# Output of a DFT surrogate (not first-principles results)

We ran ML-r2SCAN on amorphous Fe$_{0.46}$Mg$_{0.28}$Si$_{0.09}$B$_{0.17}$ (remark: a learned potential made the glass) and found that its density ρ is 4.68 g/cm3. We ran ML-r2SCAN on the (310) face of cubic Gd$_2$MgO$_4$ (No. 227) and found that its ionization potential (IP) is 4.55 eV.